Estimates, from a fitted model

Table. ML-estimated photoelectric work function [eV].
Nb2GeTe4 | 4.48
Yb2Tl2Te6As6Se7 | 4.89
Zn0.4Sn1.6N2 | 4.59
La3In3Ag7 | 3.65
PbBi0.11Sb1.89Te4 | 5.04
HoMg2AgGe2 | 3.89
La0.3Ca0.7B6 | 2.60
Pt0.6Cu0.4 | 5.35